Calculated results with some random noise added

Task: estimate the approximate DFT-HSE06 result for the complex formed by nitrogen at the sulfur position and hydrogen at an interstitial site in molybdenite (MoS2) [P6_3/mmc].
Answer: association energy for (N_S–H_i)[0] formed from N_S[-] + H_i[+] (energy cost of separating the pair) 2.62 eV

Task: estimate the approximate DFT-HSE06 result for the complex formed by niobium at the hafnium position and hydrogen at an interstitial site in monoclinic HfO2 [P2_1/c].
Answer: association energy for (Nb_Hf–H_i)[2-] formed from Nb_Hf[-] + H_i[-] (energy cost of separating the pair) 0.31 eV

Task: estimate the approximate DFT-HSE06 result for the complex formed by chlorine at the carbon position and a silicon-site vacancy in 4H-CSi [P6_3mc].
Answer: (0/-) acceptor level above the valence band 2.02 eV

Q: What does approximate DFT-HSE06 give for the complex formed by aluminum on a lattice site and aluminum on a lattice site in diamond-cubic Ge [Fd-3m] (remark: Al_Ge–Al_Ge(0) may not be converged)?
A: The (0/-) acceptor level above the valence band is 0 eV.

Q: What does approximate DFT-HSE06 give for the complex formed by fluorine at the oxygen position and tungsten at the hafnium position in HfO4Zr [Pc] (an ordered alloy)?
A: The (+/0) donor level above the valence band is 4.62 eV.

Task: estimate the approximate DFT-HSE06 result for the complex formed by an oxygen self-interstitial and an oxygen self-interstitial in monoclinic O2Zr.
Answer: association energy for (O_i–O_i)[4-] formed from O_i[2-] + O_i[2-] (energy cost of separating the pair) -0.35 eV

Q: What does approximate DFT-HSE06 give for the complex formed by a nitrogen-site vacancy and a silicon-site vacancy in sinoite (N2OSi2) (remark: v_N–v_Si(-3) can rearrange into a lower defect; v_N–v_Si(-3) may not be converged; v_N–v_Si can rearrange into a lower defect; v_N can rearrange into a lower defect; v_Si(-4) may not be converged; v_Si can rearrange into a lower defect)?
A: The association energy for Fermi energy at the conduction band edge (energy cost of separating the pair) is -0.2 eV.

Q: What does approximate DFT-HSE06 give for the complex formed by silver at the zinc position and hydrogen at an interstitial site in cubic SZn?
A: The association energy for (Ag_Zn–H_i)[+] formed from Ag_Zn[0] + H_i[+] (energy cost of separating the pair) is 1.21 eV.

Task: estimate the approximate DFT-HSE06 result for the complex formed by iron at the gallium position and magnesium at the gallium position in beta-Ga2O3.
Answer: association energy for (Fe_Ga–Mg_Ga)[+] formed from Fe_Ga[+] + Mg_Ga[0] (energy cost of separating the pair) 0.1 eV

Task: estimate the approximate DFT-HSE06 result for the complex formed by magnesium at the aluminum position and strontium at the lanthanum position in rhombohedral AlLaO3 [R-3c] (remark: the host may rearrange around Mg_Al–Sr_La(+1)).
Answer: (+/0) donor level above the valence band 0.55 eV

Q: What does approximate DFT-HSE06 give for gallium at the aluminum position in corundum (Al2O3) (remark: some electrons of Ga_Al(-2) may be the host's own)?
A: The (0/2-) transition level below the conduction band is 0.11 eV.

Q: What does approximate DFT-HSE06 give for the complex formed by aluminum at the titanium position and hydrogen at an interstitial site in tetragonal O3SrTi (remark: sensitive to the host's soft mode; the perfect host can distort, which the reference lacks)?
A: The association energy for Fermi energy at the conduction band edge (energy cost of separating the pair) is -0.12 eV.

Task: estimate the approximate DFT-r2SCAN result for Hf migration by the interstitial mechanism in Si [Fd-3m] (diamond-cubic, charge +1, unpaired electrons: 3) (remark: If the spin changes on the way, to 1 unpaired electrons, the barrier in r2SCAN could be as low as 2.18 eV; If the spin changes on the way, to 1 unpaired electrons, the barrier in HSE06 could be as low as 2.21 eV).
Answer: three-dimensional migration energy 2.58 eV

Q: What does approximate DFT-HSE06 give for the complex formed by calcium at the yttrium position and zirconium at the yttrium position in bixbyite O3Y2?
A: The (-/2-) double acceptor level above the valence band is 5.63 eV.

Q: What does approximate DFT-r2SCAN give for iron hopping between interstitial positions in zinc-blende AsGa (q=+1, unpaired electrons: 3) (remark: The search reached its limit of time before it had tried every likely hop, so a lower path is likelier than usual)?
A: The three-dimensional migration energy is 0.2 eV.

Task: estimate the approximate DFT-HSE06 result for F on O's site next to a vacancy of O in hexagonal La2O3 [P-3m1].
Answer: association energy for (F_O–V_O)[3+] formed from F_O[+] + V_O[2+] (energy cost of separating the pair) -0.82 eV

Q: What does approximate DFT-HSE06 give for the complex formed by silicon at the indium position and silicon at the indium position in zinc-blende InP?
A: The association energy for neutral defects (energy cost of separating the pair) is -0.26 eV.

Task: estimate the approximate DFT-HSE06 result for the complex formed by beryllium at the boron position and magnesium at the boron position in hexagonal BN (remark: Be_B–Mg_B(0) has rearranged away from the named sites).
Answer: association energy for neutral defects (energy cost of separating the pair) 1.67 eV

Q: What does approximate DFT-HSE06 give for the complex formed by aluminum at the silicon position and a silicon-on-hafnium antisite defect in HfO4Si [I4_1/amd] (remark: Al_Si–Si_Hf(+1) can rearrange into a lower defect; Al_Si–Si_Hf can rearrange into a lower defect; the host may rearrange around Al_Si–Si_Hf(+1))?
A: The (+/0) donor level above the valence band is 0.73 eV.

Q: What does approximate DFT-r2SCAN give for aluminum hopping between interstitial positions in wurtzite GaN (q=+3)?
A: The migration energy barrier Em parallel to the (0 0 1) plane is 1.23 eV.

Q: What does approximate DFT-HSE06 give for the complex formed by silicon at the scandium position and zirconium at the scandium position in cubic O3Sc2?
A: The association energy for (Si_Sc–Zr_Sc)[2-] formed from Si_Sc[-] + Zr_Sc[-] (energy cost of separating the pair) is 0.21 eV.

Task: estimate the approximate DFT-HSE06 result for the complex formed by scandium at the magnesium position and a magnesium-site vacancy in MgO [Fm-3m].
Answer: association energy for neutral defects (energy cost of separating the pair) 6.4 eV

Q: What does approximate DFT-HSE06 give for the complex formed by a germanium-site vacancy and a germanium-site vacancy in zinc-blende GeSi (an ordered alloy) (remark: v_Ge–v_Ge(0) can rearrange into a lower defect; v_Ge–v_Ge(-1) can rearrange into a lower defect)?
A: The (0/-) acceptor level above the valence band is -0.08 eV.

Task: estimate the approximate DFT-HSE06 result for the complex formed by a nitrogen-site vacancy and a silicon-site vacancy in β-N4Si3.
Answer: (-/3-) transition level below the conduction band 3.68 eV